Estimates, from a fitted model

# ML-estimated rigidity [gigapascals]
Ti₂CTe 84
Ca0.081Mg0.069Mn0.6Al1.3Fe2.925Si3O12 74
Na3InCuHg 12.6
TiSiO₄ (titanium orthosilicate) 89
Fe0.5Ni2.5P2O8 61
Cu₂Ga₀.₀₆Ge₀.₉₄Se₃ 21.9
CrBe₁₂ 133
TlRb₂ 2.94
FeEuSi 36.5
ZrDySi 51
La0.9Sr0.1CoO3 77
Pt₂Zr₃BaS₉ 29.8
CsH5Ge5 10.4
Cr₃N₂ 149
NiCu₆Mn₃TbSb₄ 36.9
Pr₂GeS₅ 30.1
MoN0.9212B0.0588 177
Nb₂Ba₄O₉ 31.9
CaH8O5 [Pnma] 17.6
Mg4KV3O12 53
P2RuGaO8 [P42/mnm] 40.1
Eu2S3 33.7
Mn₃Al₂Ge₃O₁₂ 85
K₀.₉₅Rb₀.₀₅Cl 9.1
Bi₂Cu₃YO₇ 40.5
Ti₃Ga₀.₁₆₅Al₀.₉₃₅C₁.₈ 122
Co₀.₉Cu₀.₁Ir₇ 191
Ga₂Co 70
ZnTm₂O₄ 63
Mo0.77Ag0.23 81
Ti₂IN 45.6
Zn₇Eu₂P₆ 42.2